Machine-learning estimates, not calculations

PdCu3 (111) (Pm-3m)/Fe2O3 (0001) (R-3c) interface by ML-predicted r2SCAN+rVV10 (remark: this method failed a lab check: work of separation) → separation work 1.77 J m-2
MoTe2 (0001) (P63/mmc)/Au2O3 (010) (Fdd2) interface by ML-predicted r2SCAN+rVV10 → separation work 0.84 J m-2
MoC (10-10) (P-6m2)/VNi3 (112) (I4/mmm) interface by ML-predicted r2SCAN+rVV10 → separation work 5.47 J m-2
ScPtSb (110) (F-43m)/CuAlSe2 (110) (I-42d) interface by ML-predicted r2SCAN+rVV10 → separation work 0.99 J m-2
Pm-3m ScPt3(110) on Fm-3m TaN(100) by ML-predicted r2SCAN+rVV10 → separation work 3.51 J m-2
Pt (001) deposited on HfN (110) by ML-predicted r2SCAN+rVV10 (remark: this method has passed no lab check, and failed one on pairs that react) → ideal work of separation (W_sep) 4.55 J m-2
Pm-3m Ca3SnO(110) on P63mc CdS(11-20) by ML-predicted r2SCAN+rVV10 → separation work 1.05 J m-2
NiGe (011) (Pnma)/Ag2ZnSiO4 (010) (Pc) interface by ML-predicted r2SCAN+rVV10 (remark: this method failed a lab check: work of separation) → separation work 1.59 J m-2
VN (100) (Fm-3m)/TiSb2 (110) (I4/mcm) interface by ML-predicted r2SCAN+rVV10 → separation work 1.13 J m-2
NdTe (100) (Fm-3m)/Sr3P4 (100) (Fdd2) interface by ML-predicted r2SCAN+rVV10 (remark: this method failed a lab check: work of separation) → separation work 0.81 J m-2
Rh2O3 (001) (Pbcn)/BeSe (110) (F-43m) interface by ML-predicted r2SCAN+rVV10 → separation work 1.7 J m-2
Na2O (111) (Fm-3m)/RbDyO2 (10-11) (R-3m) interface by ML-predicted r2SCAN+rVV10 → separation work 0.51 J m-2
Mo3Ga (100) (Pm-3n)/BeSe (100) (F-43m) interface by ML-predicted r2SCAN+rVV10 (remark: this method failed a lab check: work of separation) → separation work 2.3 J m-2
Zn (0001) (P63/mmc)/Tl2PtCl6 (111) (Fm-3m) interface by ML-predicted r2SCAN+rVV10 (remark: this method failed a lab check: work of separation) → separation work 0.61 J m-2
Fm-3m HoS(100) on I4/mcm Ir3Si(101) by ML-predicted r2SCAN+rVV10 → separation work 2.64 J m-2
Nb (100) (Im-3m)/ZrGeTe4 (010) (Cmc21) interface by ML-predicted r2SCAN+rVV10 (remark: this method failed a lab check: work of separation) → separation work 2.62 J m-2
Pt2Si3 (0001) (P63/mmc)/Ho (0001) (P63/mmc) interface by ML-predicted r2SCAN+rVV10 → separation work 3.64 J m-2
Li2AgSb (110) (F-43m)/HgCdTe2 (112) (P-4m2) [zincblende (110)] interface by ML-predicted r2SCAN+rVV10 → separation work 1.05 J m-2
Cmcm Zr3AlN(001) on P63/mmc InGaO3(0001) by ML-predicted r2SCAN+rVV10 (remark: this method failed a lab check: work of separation) → separation work 3.66 J m-2
Li (100) (Im-3m)/Na (100) (Im-3m) interface by ML-predicted r2SCAN+rVV10 → separation work 0.55 J m-2
P42/mnm MoO2(101) on P312 SrGeTeO6(0001) by ML-predicted r2SCAN+rVV10 (remark: this method failed a lab check: work of separation) → separation work 0.63 J m-2
NaBr (100) (Fm-3m)/ZnSe (100) (F-43m) interface by ML-predicted r2SCAN+rVV10 → separation work 0.44 J m-2
Os (10-11) (P63/mmc)/HfIr3 (111) (Pm-3m) interface by ML-predicted r2SCAN+rVV10 → separation work 6.24 J m-2
BiOI (001) (P4/nmm)/ZnS (10-10) (P63mc) [4H polytype] interface by ML-predicted r2SCAN+rVV10 → separation work 0.23 J m-2